Neural-network predictions for possibly hypothetical materials (not calculations):

With ML-r²SCAN, we obtain for a (1-21)-oriented V3AlS6 surface (P-1) an adsorption energy of H by r2SCAN of -0.03 eV.
With ML-RPBE, we obtain for a (010)-oriented RuFe3S8 surface (P2/m) an adsorption energy of OH by RPBE of 0.27 eV.